Learned estimates of DFT results (not calculations).

ML-r2SCAN+rVV10 run on Ti0.45Al0.29Ta0.26O1.231N0.503 glass (remark: a learned potential made the glass) finished: formation energy = -2.66 eV/atom
ML-r2SCAN+rVV10 run on amorphous Ta45Si33Al17Ti5 oxide (remark: a learned potential made the glass) finished: formation energy = -3.02 eV/atom
ML-DFT-r2SCAN run on glassy Hf85Zr8Co7 (remark: a learned potential made the glass) finished: formation energy = 0.08 eV/atom
ML-r2SCAN+rVV10 run on amorphous In71Mg21Lu8 oxide (remark: a learned potential made the glass) finished: formation energy = -2.13 eV/atom
ML-r2SCAN+rVV10 run on Bi41Te39Se20 glass (remark: a learned potential made the glass) finished: formation energy = -0.17 eV/atom
ML-r2SCAN+rVV10 run on Ge30Si36Se34 glass (remark: a learned potential made the glass) finished: formation energy = -0.05 eV/atom
ML-r2SCAN+rVV10 run on Si86B14 glass (at.%, ρ = 2.911 g/cm³) (remark: a learned potential made the glass) finished: formation energy = 0.33 eV/atom
ML-r2SCAN+rVV10 run on (Bi2O3)0.471(SnO2)0.265(ZnO)0.265 glass (remark: a learned potential made the glass) finished: formation energy = -1.44 eV/atom
ML-r2SCAN+rVV10 run on amorphous La57Si43 oxynitride with 8% N (remark: a learned potential made the glass) finished: formation energy = -3.33 eV/atom
ML-DFT-r2SCAN run on amorphous Cu52N48 (remark: a learned potential made the glass) finished: formation energy = 0.45 eV/atom
ML-r2SCAN+rVV10 run on Ge32P9Te31Se28 glass (remark: a learned potential made the glass) finished: formation energy = -0.02 eV/atom
ML-DFT-r2SCAN run on glassy Ca79W17B4 (remark: a learned potential made the glass) finished: formation energy = 0.20 eV/atom
ML-r2SCAN+rVV10 run on Si8Se57S35 glass (remark: a learned potential made the glass) finished: formation energy = -0.03 eV/atom
ML-r2SCAN+rVV10 run on (SnO2)0.68(ZnO)0.2(SiO2)0.12 glass (remark: a learned potential made the glass) finished: formation energy = -1.86 eV/atom
ML-r2SCAN+rVV10 run on (Ta2O5)0.78(Na2O)0.22 glass (remark: a learned potential made the glass) finished: formation energy = -2.94 eV/atom
ML-DFT-r2SCAN run on glassy Ni63W20B17 (remark: a learned potential made the glass) finished: formation energy = 0.01 eV/atom
ML-r2SCAN+rVV10 run on As9Te91 glass (remark: a learned potential made the glass) finished: formation energy = 0.14 eV/atom
ML-r2SCAN+rVV10 run on amorphous Si86Co14 oxynitride with 81% N (remark: a learned potential made the glass) finished: formation energy = -1.30 eV/atom
ML-r2SCAN+rVV10 run on (ZrO2)0.58(SrO)0.42 glass (remark: a learned potential made the glass) finished: formation energy = -3.52 eV/atom
ML-r2SCAN+rVV10 run on amorphous Co62H38 at 2.361 g/cm³ (remark: a learned potential made the glass) finished: formation energy = 0.27 eV/atom
ML-DFT-r2SCAN run on amorphous Co72P15Nb13 (remark: a learned potential made the glass) finished: formation energy = -0.12 eV/atom
ML-r2SCAN+rVV10 run on (SiO2)0.615(Y2O3)0.199(P2O5)0.083(PbO)0.103 glass (remark: a learned potential made the glass) finished: formation energy = -3.11 eV/atom
ML-r2SCAN+rVV10 run on Al0.89Sr0.11O1.051N0.263 glass (remark: a learned potential made the glass) finished: formation energy = -2.83 eV/atom
ML-r2SCAN+rVV10 run on P35Se65 glass (remark: a learned potential made the glass) finished: formation energy = 0.01 eV/atom
ML-r2SCAN+rVV10 run on As23Se25S52 glass (remark: a learned potential made the glass) finished: formation energy = 0.03 eV/atom
ML-r2SCAN+rVV10 run on amorphous Bi2O3-Ta2O5-B2O3 (molar ratio 43:35:22) (remark: a learned potential made the glass) finished: formation energy = -2.29 eV/atom
ML-r2SCAN+rVV10 run on amorphous Si0.71Mg0.29O0.53N0.79 (remark: a learned potential made the glass) finished: formation energy = -1.82 eV/atom
ML-DFT-r2SCAN run on glassy Ta88Co12 (remark: a learned potential made the glass) finished: formation energy = 0.13 eV/atom
ML-DFT-r2SCAN run on amorphous Fe46B24Hf22Te8 (remark: a learned potential made the glass) finished: formation energy = -0.12 eV/atom
ML-r2SCAN+rVV10 run on Zn0.84Zr0.16O0.994N0.11 glass (remark: a learned potential made the glass) finished: formation energy = -1.84 eV/atom
ML-r2SCAN+rVV10 run on Nb0.7Si0.15B0.15O0.91N0.91 glass (remark: a learned potential made the glass) finished: formation energy = -1.91 eV/atom
ML-r2SCAN+rVV10 run on (In2O3)0.379(SiO2)0.457(ZnO)0.114(Ga2O3)0.05 glass (remark: a learned potential made the glass) finished: formation energy = -2.20 eV/atom